These calculated values have been blurred a little, so none is exact

bixbyite In2O3, Al_In-Mg_In pair
functional: approximate HSE06
remark: the host may rearrange around Al_In–Mg_In(+1); the host may rearrange around Al_In–Mg_In(+2)
+2/+1 thermodynamic level (from VBM): 0.44 eV

GaAs (F-43m), Co migration by the interstitial mechanism, zinc-blende, charge +1, unpaired electrons: 2
functional: approximate r2SCAN
remark: The search reached its limit of time before it had tried every likely hop, so a lower path is likelier than usual
migration barrier (in all three dimensions): 0.55 eV

diamond-cubic Ge (Fd-3m), complex of one C atom in place of a host Ge atom and a single B atom replacing Ge at nearest-neighbour separation
functional: approximate HSE06
binding energy (positive if they attract) (B_Ge(-1) + C_Ge(0) → B_Ge–C_Ge(-1)): -0.46 eV

polar orthorhombic HfO2, Sc_Hf-Ta_Hf complex
functional: approximate HSE06
reaction energy gain for Sc_Hf(0) + Ta_Hf(+1) → Sc_Hf–Ta_Hf(+1): 0.24 eV

α-quartz SiO2, first-neighbour pair formed by a single O interstitial and an interstitial O atom
functional: approximate HSE06
location of ε(0/-1) above the valence band edge: 4.42 eV

hexagonal La2O3 (P-3m1), Y substituting for La with substitutional Sr on the La site as its nearest neighbour
functional: approximate HSE06
remark: the host may rearrange around Sr_La–Y_La(+1)
transition level below conduction band (+1/0): 4.69 eV

rutile TiO2 (P42/mnm), Al on Ti's site next to Mg on Ti's site
functional: approximate HSE06
remark: sensitive to the host's soft mode
E_B (neutral): 0.85 eV

BeO, -2 state of Cd_Be + V_Be complex, wurtzite
functional: approximate r2SCAN
hopping barrier for long-range diffusion (within the (0 0 1) plane): 1.9 eV